These calculated values have been blurred a little, so none is exact

polar orthorhombic hafnium oxide (space group No. 29), Y replacing Hf paired with N replacing O (YHf–NO); approximate HSE; transition level ε(+/0) measured from the VBM 1.89 eV